Properties predicted by machine learning for possibly hypothetical materials (not simulated directly).

Rb3Fe5(PO4)6 (C2/c, #15)
functional: ML-r²SCAN+U
hole mass: 6.5 m_e

Sc2MgRh5B2 (P4/mbm, #127), Sc_B + B_Sc antisite pair, charge: 0
functional: ML-r2SCAN meta-GGA
energy to exchange two nearby atoms: 3.03 eV